# Surrogate-model predictions for real and hypothetical materials (not first-principles results)

We ran ML-r2SCAN meta-GGA on La2Be2TiO7 (P-421m) and found that its hole polaron binding is 335 meV.